Machine-learning estimates, not calculations

CaS (100) on SrBi₂Ta₂O₉ (100) | estimated r2SCAN+rVV10 | work of separation: 1.1 J/m²
Pm (0001) on CuInS₂ (101) | estimated r2SCAN+rVV10 (remark: this method failed a lab check: work of separation) | work of separation: 2.7 J/m²
I-42m Cu2CdSnS4(001) on P4/nmm PrOI(001) | estimated r2SCAN+rVV10 | work of separation: 0.3 J/m²
P4/mmm TaRu(111) on I4/mmm NbPd3(112) | estimated r2SCAN+rVV10 | work of separation: 4.2 J/m²